Panel (b): OsP4Ge4, room-temperature ML-estimated direct energy gap 1.31 eV.
Panel (b): Sn4FeP4, room-temperature ML-estimated direct energy gap 1.18 eV.